Values estimated by a neural network

[ML-r2SCAN] BCo10O3 in P42/mmc, No. 131 (remark: without LO-TO splitting): highest zone-center phonon = 735 cm-1
[ML-HSE06] V3(TiO4)2 in P21/c (remark: without LO-TO splitting): highest zone-center phonon = 725 cm-1
[ML-r2SCAN+rVV10] Ag2Al2PtS2Se4 in P-1, No. 2 (remark: without LO-TO splitting): highest zone-center phonon = 451 cm-1
[ML-r2SCAN+U] In2MnO6Ti in R3, No. 146 (remark: without LO-TO splitting): highest zone-center phonon = 654 cm-1
[ML-r2SCAN] Br6InO18Rb3 in P-1, No. 2 (remark: without LO-TO splitting): highest zone-center phonon = 881 cm-1
[ML-r2SCAN+rVV10] GeS3TiY2 in Cm, No. 8 (remark: without LO-TO splitting): highest zone-center phonon = 345 cm-1
[ML-HSEsol] dirubidium oxide in Pnma, No. 62 (remark: without LO-TO splitting): highest zone-center phonon = 290 cm-1
[ML-r2SCAN+rVV10] BiOS in P2, No. 3 (remark: without LO-TO splitting): highest zone-center phonon = 576 cm-1